| formula | symmetry | method | remark | ω_max(Γ) [1/cm] |
|---|---|---|---|---|
| Ca1 N2 Sr2 Ti2 | No. 25 | ML-DFT (r2SCAN) | without LO-TO splitting | 603 |
| F7 Hf1 Li3 | No. 8 | ML-DFT (r2SCAN) | without LO-TO splitting | 636 |
| Cs2LiAlH6 | Pm | ML-DFT (r2SCAN) | without LO-TO splitting | 1552 |
| NaSn2I5 | P2/c | ML-r²SCAN+rVV10 | without LO-TO splitting | 158 |